Estimates for ideal, clean interfaces

estimated r2SCAN+rVV10 predicts that the tetragonal Ga2AsP(100) [zincblende (110)]/hexagonal CuScO2(11-22) interface has a work of separation of 1.2 J/m².
estimated r2SCAN+rVV10 gives the orthorhombic Si2N2O(110)/orthorhombic AlGaN2(100) [wurtzite (11-20)] interface a work of separation of 3.29 J/m².
estimated r2SCAN+rVV10 gives Fm-3m TiC(100) on Pnma PdSi(111) a work of separation of 2.75 J/m².
estimated r2SCAN+rVV10 predicts that the rhombohedral Bi(0001)/monoclinic CuAl(001) interface has a work of separation of 1.02 J/m².
estimated r2SCAN+rVV10 predicts that the hexagonal TiB2(10-11)/hexagonal SrCuAs(0001) interface (remark: this method failed a lab check: work of separation) has a work of separation of 1.06 J/m².
estimated r2SCAN+rVV10 predicts that the cubic Cu3Au(110)/tetragonal CoSn2(110) interface has a work of separation of 2.31 J/m².
estimated r2SCAN+rVV10 gives the cubic TmAu(100)/trigonal Ta2C(0001) interface a work of separation of 3.71 J/m².
estimated r2SCAN+rVV10 predicts that P4/mmm TiAlN2(110) [rock salt (100)] on R3m GeTe(11-20) (remark: this method failed a lab check: work of separation) has a work of separation of 0.85 J/m².
estimated r2SCAN+rVV10 gives the trigonal Ta2C(0001)/rhombohedral RbLaO2(0001) interface (remark: this method failed a lab check: work of separation) a work of separation of 0.42 J/m².
estimated r2SCAN+rVV10 predicts that Ta(110) on Si3N4(10−10) (α-silicon nitride type) (remark: this method failed its lab check) has a work of separation of 3.42 J/m².
estimated r2SCAN+rVV10 predicts that the tetragonal Mn2Au(103)/cubic YPo(100) interface has a work of separation of 1.56 J/m².
estimated r2SCAN+rVV10 gives P4/mmm NbIr(101) on I41/amd Sn(101) a work of separation of 2.96 J/m².
estimated r2SCAN+rVV10 predicts that the cubic LiF(100)/rhombohedral KPrS2(10-14) interface has a work of separation of 0.38 J/m².
estimated r2SCAN+rVV10 predicts that the tetragonal In(101)/tetragonal PbTiO3(100) interface (remark: this method failed a lab check: work of separation) has a work of separation of 0.65 J/m².
estimated r2SCAN+rVV10 predicts that the cubic C(110)/cubic CuI(110) interface has a work of separation of 1.19 J/m².
estimated r2SCAN+rVV10 predicts that Fd-3m Ge(110) on P4/nmm LaOF(001) has a work of separation of 0.72 J/m².